Output of a DFT surrogate.

Ti-Ir-In compound Ti6IrIn (P4/mmm, No. 123); ML-r²SCAN; imaginary part of the interband dielectric function at 2 eV: 21.6
Zn3Al2Se6 (C2); ML-r²SCAN; universal anisotropy index (5G_V/G_R + K_V/K_R − 6): 0.53
cubic LiI(100)/orthorhombic SiS2(010); ML-r²SCAN+rVV10 with HSE06 band edges; electron barrier from the substrate into the film: 2.07 eV
CaIn4Si2Sn6 (Pmmn, No. 59); ML-r²SCAN; hyperbolic bandwidth: 0.000 eV
Nb2Cr4Al3C3 (niobium chromium aluminum carbide) (C2/c, No. 15); ML-r²SCAN; shear wave velocity: 4.76 km/s
R-3c FeBO3(0001) on Immm Na2PtO2(011); ML-r²SCAN+rVV10; interface dipole potential step ΔV: 3.35 eV
Nb3Cr6Ni6Ge5 (P-1); ML-r²SCAN; square root of the mean-square Fermi velocity: 1.31 ×10⁵ m/s
VPtAs (P63/mmc); ML-r²SCAN+rVV10; reflectance at 650 nm: 51.0 %
Sr-Ni-Al compound SrNi2Al10 (Cmcm, No. 63); ML-r²SCAN; solar absorptance α_s (opaque): 29.0 %
B3V2In9 (Immm, No. 71); ML-r²SCAN; avg. Im ε_inter for λ from 800 to 2500 nm: 47.8
4H-CdBr2(0001) [4H polytype]/monoclinic Ag2SiS3(001) interface; ML-r²SCAN+rVV10; shortest film–substrate distance: 3.09 Å
Pd8CuZn6Mg3Ce3 (Pm, No. 6); ML-r²SCAN; Poisson ratio: 0.363
SrSnSe3 (C2/m); ML-r²SCAN+rVV10 shifted to the HSE06 gap; refractive index extrapolated to infinite wavelength: 2.67
NdBa2SbO6 (P21/c, No. 14); ML-HSE; refractive index: 1.96
C2H4SNF (P-1, No. 2); ML-r²SCAN + spin-orbit coupling; α (VB spin splitting): 0.0000 eV Å
BiAgSe2 (bismuth silver selenide) (P-421m, No. 113); ML-r²SCAN and r²SCAN+rVV10; ionic part of the relative permittivity: 52